Surrogate-model predictions

surrogate r²SCAN+rVV10 gives orthorhombic CaTi$_{2}$O$_{4}$(001)/orthorhombic Cu$_{2}$GeTe$_{3}$(121) an interface separation energy of 1.3 J/m2.
surrogate r²SCAN+rVV10 gives hexagonal Co(0001)/body-centered cubic K(110) an interface separation energy of 1.1 J/m2.
surrogate r²SCAN+rVV10 gives tetragonal TaO$_{2}$(110)/hexagonal SrPd$_{5}$(10$\bar{1}$0) an interface separation energy of 1.7 J/m2.
surrogate r²SCAN+rVV10 predicts that Cmcm ScGe(010) on Aem2 Bi2TeO5(100) (remark: this method failed a lab check: work of separation) has an interface separation energy of 1.4 J/m2.
surrogate r²SCAN+rVV10 predicts that orthorhombic SrSn(010)/hexagonal TiB$_{2}$(10$\bar{1}$2) has an interface separation energy of 1.6 J/m2.
surrogate r²SCAN+rVV10 predicts that the Y(0001)/MoB$_{2}$(10$\bar{1}$4) interface (remark: this method has passed no lab check, and failed one on pairs that react) has a work of interfacial separation per unit area of 3.6 J/m2.
surrogate r²SCAN+rVV10 predicts that hexagonal CuS(0001)/tetragonal CuGaSe$_{2}$(101) (remark: this method failed a lab check: work of separation) has an interface separation energy of 0.6 J/m2.
surrogate r²SCAN+rVV10 gives tetragonal AgLaOS(102)/cubic GaP(100) an interface separation energy of 1 J/m2.
surrogate r²SCAN+rVV10 gives orthorhombic Pd$_{3}$S(001)/rhombohedral ZnPdF$_{6}$(01$\bar{1}$2) (remark: this method failed a lab check: work of separation) an interface separation energy of 1.6 J/m2.
surrogate r²SCAN+rVV10 predicts that body-centered cubic Nb(110)/cubic V$_{3}$Si(111) has an interface separation energy of 4.2 J/m2.
surrogate r²SCAN+rVV10 predicts that Fd-3m LiGa(110) on Pnnm NiSb2(101) has an interface separation energy of 1.3 J/m2.
surrogate r²SCAN+rVV10 gives cubic SnF$_{3}$(110)/hexagonal InN(11$\bar{2}$0) an interface separation energy of 0.9 J/m2.